# Values estimated by a neural network for materials that may not exist

When Mn and Fe on each other's sites in Mn4FeGe3 [P-31m] (charge: 0) is calculated with ML-r2SCAN meta-GGA, the energy to exchange two nearby atoms is 0.5 eV.
When LuAu3O6 [P3121] is calculated with ML-r2SCAN meta-GGA, the electronic permittivity is 6.4.